Estimates for ideal, clean interfaces

Crystal & Method & Remark & Work of separation W$_{sep}$ [J/m²] \\
\hline
P63/mmc SrIn2P2(0001) on P42/nmc HfO2(101) & ML-estimated r2SCAN+rVV10 & - & 1.14 \\
BaBiO$_{3}$(111) on a CuGaSe$_{2}$(101) substrate & ML-estimated r2SCAN+rVV10 & - & 1.1 \\
Fm-3m PtSn2(110) on C2/c GdNbO4(110) & ML-estimated r2SCAN+rVV10 & this method failed a lab check: work of separation & 0.55 \\
Zr$_{2}$Si(001) on a KAs(001) substrate & ML-estimated r2SCAN+rVV10 & this method failed a lab check: work of separation & 2.16 \\
P6/mmm TaB2(0001) on Cmmm BiTi8O7(010) & ML-estimated r2SCAN+rVV10 & - & 3.56 \\
AgCd$_{2}$GaS$_{4}$(010) on a Ba$_{2}$NF(01$\bar{1}$2) substrate & ML-estimated r2SCAN+rVV10 & - & 0.65 \\
Pnma Ni2Ge(100) on Pm-3m Cu3Au(100) & ML-estimated r2SCAN+rVV10 & - & 3.2 \\
ScNi$_{2}$(100) on a TiB(001) substrate & ML-estimated r2SCAN+rVV10 & - & 4.01 \\